Surrogate-model predictions for known or invented materials (not simulated directly)

glassy Ge12Se39Ta18Te31 was studied in ML-r2SCAN+rVV10 (remark: a learned potential made the glass), where its mass density ρm equals 6.0 g/cm³.